## amorphous Al–Ge–Si (41 at.% Al, 34 at.% Ge and 25 at.% Si)
ML-r2SCAN meta-GGA results
remark: a learned potential made the glass
static dielectric constant: 16.6

## amorphous Ga–Ge–Te–Se (34 at.% Ga, 4 at.% Ge, 4 at.% Te and 58 at.% Se)
ML-r2SCAN meta-GGA results
remark: a learned potential made the glass
static dielectric constant: 11.8

## amorphous LaNbBaBOx (La:Nb:Ba:B = 67:17:12:4)
ML-r2SCAN meta-GGA results
remark: a learned potential made the glass
static dielectric constant: 23.0

## amorphous SiAlYOx (Si:Al:Y = 57:26:17)
ML-r2SCAN meta-GGA results
remark: a learned potential made the glass
static dielectric constant: 6.82

## amorphous AlSiTaOx (Al:Si:Ta = 71:16:13)
ML-r2SCAN meta-GGA results
remark: a learned potential made the glass
static dielectric constant: 8.7

## amorphous Fe71Sc29 oxide
ML-r2SCAN meta-GGA results
remark: a learned potential made the glass
static dielectric constant: 17.1

## amorphous Ti-La-Zr-O-N (cation ratio Ti:La:Zr = 53:27:20, N/(N+O) = 0.13)
ML-r2SCAN meta-GGA results
remark: a learned potential made the glass
static dielectric constant: 27.3

## amorphous Si64Ti23Zr13 oxide
ML-r2SCAN meta-GGA results
remark: a learned potential made the glass
static dielectric constant: 7.11